Estimates, from a fitted model

For each compound: ML-estimated minimum direct gap [eV]; ML-estimated bandgap [eV]
Bi5S3I9 = 1.65 1.45
Sr2HN = 2.46 1.88
Sn0.7In0.3S = 1.42 1.17
TlYS2 = 3.00 2.08
Ag2Ta4S11 = 0.93 1.01
Rb2ZnS2 = 4.10 3.96
Ga4GeC4 = 2.23 1.83
CeCs6Sb7Si3 = 1.07 0.90
Ni4O3 = 2.32 2.09
SrTl2Bi2Te7 = 0.50 0.30
trigonal Zr0.88Ti0.12Se2 [P-3m1] = 1.01 0.76
CaSi3GeN6 = 5.02 4.46
C0.97B0.03 = 4.90 3.87
Ti2Ba3S7 = 0.92 0.75
ScSiS2 = 1.64 1.27
RbBiGeO4 = 4.25 3.52
K2Ta4W3S17 = 0.86 0.88
BiSeCl = 1.74 1.52
Sr4As2Te = 1.81 1.49
orthorhombic BaZnSe2 [Pmc21] = 2.59 2.63
Nd2Ga2Te7 = 0.75 0.55
In4Si4C7 = 2.11 1.63
V2Cd3O8 = 3.99 3.05
FeSe0.97S0.03 = 0.93 0.84